formula & space group & functional & refractive index along the c axis at 589 nm \\
\hline
BVO4 & Cmcm & ML-r2SCAN shifted to the HSE06 gap & 2.10 \\
tetragonal Ca2SiO4 & I4/mmm, #139 & ML-r2SCAN shifted to the HSE06 gap & 1.84 \\
K3NdV2O8 & P21/m & ML-r2SCAN+rVV10 shifted to the HSE06 gap & 1.89 \\
orthorhombic CuBSeO & Pnna, #52 & ML-r2SCAN shifted to the HSE06 gap & 2.60 \\
Ra4Ti2VIn2O13 & Pc & ML-r2SCAN+rVV10 shifted to the HSE06 gap & 2.16 \\
monoclinic Cu3F8 & P21/c, #14 & ML-r2SCAN shifted to the HSE06 gap & 2.18 \\
orthorhombic TaZn2Fe2P4O18 & Pbcn, #60 & ML-r2SCAN+U shifted to the HSE06 gap & 1.84 \\
rhombohedral CaGe(BO3)2 & R-3, #148 & ML-r2SCAN shifted to the HSE06 gap & 1.66 \\
monoclinic BaCoF5 & C2/c, #15 & ML-r2SCAN shifted to the HSE06 gap & 1.53 \\
BaCaAlF7 & P2/c & ML-r2SCAN+rVV10 shifted to the HSE06 gap & 1.48 \\
Sr5Al2P6 & P63/m & ML-r2SCAN+rVV10 shifted to the HSE06 gap & 3.46 \\
orthorhombic K2NiTiO4 & Pca21, #29 & ML-r2SCAN+U shifted to the HSE06 gap & 1.81 \\